All values below are estimates from a machine-learned model of what the named method would give, not calculations or measurements. Some random noise has been added.

Note on the Zn interstitial trapped by a vacancy whose nearest neighbours include one Mg in α-Ge: attachment energy (one extra neutral interstitial joining a neutral cluster, positive if bound) with ML-HSE06 is 3.1 eV.
[ML-HSE06] The binding energy of the complex for neutral defects (energy cost of separating the pair) for the Ni(Ge)-Sr(Si) complex in zinc blende Si0.5Ge0.5 (compositionally ordered alloy) is 2.1 eV.
The ML-HSE06 data give the trapping energy (energy released when the neutral cluster binds one more neutral interstitial) for germanium containing an interstitial Co atom attached to a dopant-vacancy complex of composition C4V as 1.83 eV.
If ML-HSE06 is used for B_{Ge}–Sb_{Ge} in germanium, the resulting binding energy of the complex (isolated defects minus complex) for neutral pair from neutral constituents is about 1.0 eV.
The ML-HSE06 value of the binding energy of the added interstitial for a single Na interstitial bound to a vacancy with one Mg on neighbouring lattice sites in Si (remark: all defects neutral) is 2.08 eV.
For a monovacancy with three B substituted in its first shell in diamond cubic silicon (Fd3̄m) after capturing interstitial vanadium, the ML-HSE06 attachment energy (one extra neutral interstitial joining a neutral cluster, positive if bound) is 3.60 eV.
